Calculated results with some random noise added

When a gallium–zinc defect pair (Ga_i–Zn_Ga) in wurtzite gallium nitride in P63mc is calculated with approximate HSE06 (remark: Zn_Ga–Ga_i(+2) has rearranged away from the named sites), the binding energy (positive if they attract) (Fermi level at the valence band's top) is 3.03 eV.

When a hydrogen–carbon defect pair (H_i–C_Al) in α-alumina is calculated with approximate HSE06 (remark: C_Al–H_i(+2) may not be converged), the binding energy (positive if they attract) (Fermi level at the valence band's top) is 0.24 eV.

When Ge on C's site next to interstitial H in C in Fd-3m is calculated with approximate HSE06, the binding energy (positive if they attract) (Ge_C(0) + H_i(-1) → Ge_C–H_i(-1)) is -0.49 eV.

When a sulfur–calcium defect pair (S_O–Ca_Hf) in monoclinic hafnium oxide in P21/c is calculated with approximate HSE06 (remark: the host may rearrange around Ca_Hf–S_O(+6); Ca_Hf–S_O(+6) may not be converged; the host may rearrange around Ca_Hf(0); S_O(+8) may not be converged), the binding energy (positive if they attract) (Fermi level at the host's own trapped hole's level) is 1.57 eV.